Predictions of a model fitted to DFT for known or invented materials (not calculations).

- RbAlBr2 [Cmmm]: ML-r2SCAN+rVV10 effective mass of electrons 0.47 m_e
- ZrBi$_2$O$_5$ [C2/c, no. 15]: ML-r2SCAN isotropic average of the lattice thermal conductivity tensor at room temperature without isotopic disorder (phonon Boltzmann equation, r2SCAN meta-GGA) 1.48 W/m-K